formula	symmetry	theory	result
GaScN2	I-42d	ML-DFT (r2SCAN)	maximum polar LO phonon wavenumber 746 cm-1
SrCdPF	P4/nmm	ML-DFT (r2SCAN)	widest gap in the phonon density of states 7 cm-1
Ag1 La4 Zn3	#25	ML-DFT (r2SCAN)	wavelength of the dip in reflectivity 571 nm
Ba1 Mg2 Pd2 Ru2 Zr1	#5	ML-DFT (r2SCAN)	Im ε_inter at ħω = 1.5 eV 22.9
P-3m1 HfTe2(0001) on Pnma SrSnO3(001), fit 2	-	ML-r²SCAN+rVV10	dipole potential step across the interface -0.23 eV
Ni1 O1 P1 Y1	#129	ML-DFT (r2SCAN)	ρλ 16.8 ×10⁻¹⁶ Ω m²
Ag1 Au1 Mg4 Y2	#38	ML-DFT (r2SCAN)	compressional wave velocity 4.30 km s⁻¹
Ge3 La1 N5	#14	ML-r²SCAN shifted to the HSE06 gap	long-wavelength limit of the optical refractive index n∞ 2.25